| compound | space group | case | theory | remark | transition level above valence band (+1/0) [eV] |
|---|---|---|---|---|---|
| orthorhombic ZnTa₂O₆ | - | N replacing O (N_O) | ML-r²SCAN with HSE06 band edges | further charges may be stable | 1.41 |
| Nd₁₀S₁₉ | #86 | Cl replacing S (Cl_S) | ML-HSE06 hybrid DFT | further charges may be stable; 4f levels left out | 1.19 |
| SiC | #36 | H at an interstitial site (Hᵢ) | ML-r²SCAN with HSE06 band edges | further charges may be stable | 2.13 |
| Ba₂LaNbO₆ | #14 | F replacing O (F_O) | ML-HSE06 hybrid DFT | further charges may be stable | 4.29 |